Values estimated by a neural network for real and hypothetical materials (not simulated directly).

formula & method & remark & work of adhesion [J m-2] \\
\hline
bilayer Ba$_3$Se$_4$ & ML-r²SCAN+rVV10 & this method failed a lab check & 0.31 \\
bilayer MgGa$_2$Te$_4$ & ML-r²SCAN+rVV10 & this method failed a lab check & 0.24 \\